Values estimated by a neural network

ML-r²SCAN predicts that Al<sub>4</sub>GaRh in I4<sub>1</sub>/amd has an imaginary part of the interband dielectric function at 1.5 eV of 9.6. ML-r2SCAN+rVV10 predicts that SnN in R-3m has an imaginary part of the interband dielectric function at 1.5 eV of 3.01. ML-r²SCAN gives Zn<sub>5</sub>Sc<sub>18</sub>Zr in Pbam an imaginary part of the interband dielectric function at 1.5 eV of 26.2. ML-r²SCAN gives Rh<sub>2</sub>Pt<sub>3</sub>Ag<sub>9</sub>In<sub>5</sub>Sr<sub>4</sub> in Pmmm an imaginary part of the interband dielectric function at 1.5 eV of 18.4.